{"formula": "Pt5ZnB2", "sg": "Immm", "xc": "ML-r2SCAN meta-GGA", "Drude plasma frequency [eV]": 4.71}
{"formula": "GaRhCoZn", "sg": "F4̄3m", "xc": "ML-r2SCAN meta-GGA", "Drude plasma frequency [eV]": 4.63}
{"formula": "Cu₁₃Li₃", "sg": "Im3̄m", "xc": "ML-r2SCAN meta-GGA", "Drude plasma frequency [eV]": 7.34}
{"formula": "Ru₂PdGaAl₄La₅", "sg": "P4/mmm", "xc": "ML-r2SCAN meta-GGA", "Drude plasma frequency [eV]": 2.83}